Machine-learning estimates, not calculations

{"compound": "Pm-3m HfRu(110) on Cmcm LaRh(111)", "method": "ML-predicted r2SCAN+rVV10", "interfacial work of separation [J/m^2]": 3.3}
{"compound": "pyrochlore Bi₂Ir₂O₇(100)/B1 NdTe(100) interface", "method": "ML-predicted r2SCAN+rVV10", "interfacial work of separation [J/m^2]": 2.5}
{"compound": "P63/mmc Ti2GaN(0001) on Fd-3m ZnAl2O4(111)", "method": "ML-predicted r2SCAN+rVV10", "remark": "this method failed a lab check: work of separation", "interfacial work of separation [J/m^2]": 3.6}
{"compound": "Sr(001) deposited on β-gallia-structured Ga₂O₃(100)", "method": "ML-predicted r2SCAN+rVV10", "remark": "this method failed a lab check: a work of adhesion's change between two substrates", "interfacial work of separation [J/m^2]": 1.1}
{"compound": "tetragonal MoSi₂(001)/rhombohedral RbLuS₂(101̄1) interface", "method": "ML-predicted r2SCAN+rVV10", "remark": "this method failed a lab check: work of separation", "interfacial work of separation [J/m^2]": 0.3}
{"compound": "hexagonal MoP(101̄1)/cubic ScAl₃(100) interface", "method": "ML-predicted r2SCAN+rVV10", "interfacial work of separation [J/m^2]": 3.5}
{"compound": "tetragonal NbP(001)/L12 TmIn₃(111) interface", "method": "ML-predicted r2SCAN+rVV10", "interfacial work of separation [J/m^2]": 3.2}
{"compound": "orthorhombic TcP₃(100)/hexagonal GaN(101̄0) interface", "method": "ML-predicted r2SCAN+rVV10", "interfacial work of separation [J/m^2]": 2.4}
{"compound": "tetragonal TaMoN(001)/hexagonal Pd₂Ge(101̄0) interface", "method": "ML-predicted r2SCAN+rVV10", "interfacial work of separation [J/m^2]": 2.1}
{"compound": "orthorhombic Ba₅Sb₄(100)/anti-K2NiF4-type Ca₄P₂O(001) interface", "method": "ML-predicted r2SCAN+rVV10", "interfacial work of separation [J/m^2]": 0.6}
{"compound": "Pmn21 Ag3AsS4(110) on Pm-3m CsPbF3(100)", "method": "ML-predicted r2SCAN+rVV10", "interfacial work of separation [J/m^2]": 0.4}
{"compound": "cubic ScPd₃(111)/body-centered cubic Nb(111) interface", "method": "ML-predicted r2SCAN+rVV10", "interfacial work of separation [J/m^2]": 3.7}
{"compound": "cubic CoSi(100)/hexagonal MoP(101̄0) interface", "method": "ML-predicted r2SCAN+rVV10", "interfacial work of separation [J/m^2]": 3}
{"compound": "cubic YSe(100)/body-centered cubic Li(110) interface", "method": "ML-predicted r2SCAN+rVV10", "interfacial work of separation [J/m^2]": 0.7}
{"compound": "cubic ScAl₃(110)/hexagonal VB₂(101̄2) interface", "method": "ML-predicted r2SCAN+rVV10", "interfacial work of separation [J/m^2]": 3.7}
{"compound": "P63/mcm Zr5Si3(10-10) on Cmcm ZrGe2(021)", "method": "ML-predicted r2SCAN+rVV10", "interfacial work of separation [J/m^2]": 3.1}